Task: estimate the ML-r²SCAN+rVV10 with HSE06 band edges result for monolayer MoSe2 on 1T-TaSe2 (remark: this method failed a lab check).
Answer: electron Schottky barrier 1.13 eV

Task: estimate the ML model of the study of a defect (r²SCAN+rVV10, against HSE06's band edges) result for hydrogen in an interstitial position (H_{i}) in CaBr2 in Pnma, No. 62 (remark: further charges may be stable).
Answer: formation energy of the defect with the Fermi level at mid-gap, under growth conditions that favour it 2.50 eV

Task: estimate the ML-r²SCAN result for a-W25La17C58 (at.%) (remark: a learned potential made the glass).
Answer: mass density 9.13 g/cm^3

Q: What does ML-r²SCAN+rVV10 give for a-P31Se69 (at.%) (remark: a learned potential made the glass)?
A: The Young's modulus of elasticity is 14.1 GPa.